# Surrogate-model predictions for possibly hypothetical materials

ML-r²SCAN+rVV10 run on glassy Ta₂O₅-ZrO₂-SiO₂-Y₂O₃ (27.7 mol% ZrO₂, 26.3 mol% SiO₂ and 5.8 mol% Y₂O₃, balance Ta₂O₅) (remark: a learned potential made the glass) finished: density (d) = 6.22 g/cm^3